Surrogate-model predictions

Compound; Method; Remark; Work of separation [J/m²]
Fm-3m DyH2(110) on Pm-3m SrMnO3(100); ML-predicted r2SCAN+rVV10; this method failed a lab check: work of separation; 3.13
Fm-3m Cu(100) on I4/mmm Pr2O2Te(103); ML-predicted r2SCAN+rVV10; this method failed a lab check: work of separation; 1.31
PrH2(110) [Fm-3m]/ZrSe3(101) [P2_1/m] junction; ML-predicted r2SCAN+rVV10; this method failed a lab check: work of separation; 1.87
Pm-3m Ti3AlN(100) on Im-3m Na(100); ML-predicted r2SCAN+rVV10; -; 0.9
ZrGe(010) [Pnma]/PtCoO2(0001) [R-3m] junction; ML-predicted r2SCAN+rVV10; -; 5.39
Ba(110) on ZrN(110) (rock salt structure); ML-predicted r2SCAN+rVV10; this method has passed no lab check, and failed one on pairs that react; 2.04
AgAlTe2(101) [I-42d]/ZnSe(110) [F-43m] junction; ML-predicted r2SCAN+rVV10; -; 0.3
P-4m2 AlInP2(112) [zincblende (110)] on R-3m RbTbSe2(10-11); ML-predicted r2SCAN+rVV10; -; 0.41
Aem2 Ta3S2(010) on F-43m BP(110); ML-predicted r2SCAN+rVV10; this method failed a lab check: work of separation; 1.15
CuAu(001) [P4/mmm]/Pd(111) [Fm-3m] junction; ML-predicted r2SCAN+rVV10; -; 3.92
SiO2(10-10) [P3_221]/CdCN2(01-12) [R-3m] junction; ML-predicted r2SCAN+rVV10; -; 2.2
I4/mmm Sr4P2O(001) on P63/mmc InGaO3(10-12); ML-predicted r2SCAN+rVV10; -; 1.11
Cs2O(0001) [R-3m]/Sb2Te3(0001) [R-3m] junction; ML-predicted r2SCAN+rVV10; -; 0.46
NbIr3(100) [Pm-3m]/Ba3MgNb2O9(01-11) [P-3m1] junction; ML-predicted r2SCAN+rVV10; this method failed a lab check: work of separation; 3.34
CuS(0001) [P6_3/mmc]/CuCl(111)A [F-43m] junction; ML-predicted r2SCAN+rVV10; this method failed a lab check: work of separation; 0.48
Sb(0001)/Nb-terminated 211 MAX-structured Nb2AlC(0001) interface; ML-predicted r2SCAN+rVV10; this method has passed no lab check, and failed one on pairs that react; 2.22
AgAlSe2(101) [I-42d]/MnO(100) [Fm-3m] junction; ML-predicted r2SCAN+rVV10; -; 0.98
Cu(001)/anti-CdI2-structured Nb2C(01−12) interface; ML-predicted r2SCAN+rVV10; this method has passed no lab check, and failed one on pairs that react; 3.17
Im-3m Na(110) on Pm-3m ScPt(110); ML-predicted r2SCAN+rVV10; -; 1.06
NbTe4(100) [P4/mcc]/MgSb2O6(001) [P4_2/mnm] junction; ML-predicted r2SCAN+rVV10; this method failed a lab check: work of separation; 0.77
Al2O3(01-12) [R-3c]/PbTe(111) [Fm-3m] junction; ML-predicted r2SCAN+rVV10; -; 0.47
PtTe2(0001) [P-3m1]/MnPt(110) [P4/mmm] junction; ML-predicted r2SCAN+rVV10; -; 1.69
PtTe2(0001) [P-3m1]/DyCl3(001) [Cmcm] junction; ML-predicted r2SCAN+rVV10; this method failed a lab check: work of separation; 0.2
KBr(100) [Fm-3m]/GeSe(100) [Pnma] junction; ML-predicted r2SCAN+rVV10; -; 0.28